Approximate values: calculated results with some random noise added.

For a system consisting of the Ga0.875In0.125N/GaN heterojunction grown on ZnO(10−10), the approximate HSE06 + SOC CBM of the second layer relative to the first layer is about 0.26 eV.
In approximate dielectric-dependent hybrid + SOC, the CBM of the second layer relative to the first layer associated with the LaY0.25Sc0.75O3/LaIn0.5Sc0.5O3 heterojunction grown on LaSc0.5In0.5O3(001) (remark: this method failed a lab check: barrier for electrons) is 0.24 eV.
As for Ca0.5Pb0.5Hf0.25Sn0.75O3/K0.5Na0.5NbO3 on NdScO3(001) (remark: this method failed a lab check: barrier for electrons), the CBM of the second layer relative to the first layer with approximate dielectric-dependent hybrid + SOC comes out at about -1.69 eV.
Within approximate HSE06 + SOC, the CBM of the second layer relative to the first layer for GaSb/In0.125Ga0.875As0.125Sb0.875 on GaSb(001) comes to about -0.3 eV.
Approximate HSE06 + SOC predicts the CBM of the second layer relative to the first layer for the Al0.5625Ga0.4375As0.3125P0.6875/GaAs heterojunction grown on GaAs(001) to be about 0.0 eV.
For the β-Ga1.5Al0.5O3/β-In0.25Al0.75GaO3 heterojunction grown on β-Al0.5Ga1.5O3(−201), approximate dielectric-dependent hybrid + SOC gives the CBM of the second layer relative to the first layer as 0.1 eV.
The approximate HSE06 + SOC CBM of the second layer relative to the first layer for the AlSb/Al0.125In0.875As heterojunction grown on InAs(110) is about -1.14 eV.
When the β-Al1.5In0.25Ga0.25O3/β-Ga0.75Al1.25O3 heterojunction grown on β-Al1.25Ga0.75O3(010) is treated with approximate dielectric-dependent hybrid + SOC, the CBM of the second layer relative to the first layer is about 0.66 eV.
The value we adopt for the approximate dielectric-dependent hybrid + SOC CBM of the second layer relative to the first layer of the KNbO3/CaHfO3 heterojunction grown on SrTiO3(001) (remark: this method failed a lab check: barrier for electrons) is 3.72 eV.
We report the approximate HSE06 + SOC CBM of the second layer relative to the first layer for GaP/In0.125Al0.5625Ga0.3125P on GaP(001) as -0.4 eV.
The approximate HSE06 + SOC value of the CBM of the second layer relative to the first layer for the InP0.625As0.375/In0.875Al0.0625Ga0.0625P heterojunction grown on InP(001) is 0.2 eV.
Density functional theory with approximate HSE06 + SOC puts the CBM of the second layer relative to the first layer for the InAs0.125P0.4375Sb0.4375/AlSb0.875As0.125 heterojunction grown on GaSb(001) at about 0.96 eV.
At the approximate HSE06 + SOC level, the CBM of the second layer relative to the first layer for the GaSb0.6875As0.3125/Al0.0625In0.9375P heterojunction grown on InP(110) is about -0.45 eV.
We report the approximate HSE06 + SOC CBM of the second layer relative to the first layer for the AlSb0.875P0.125/GaSb heterojunction grown on InAs(110) as -0.35 eV.
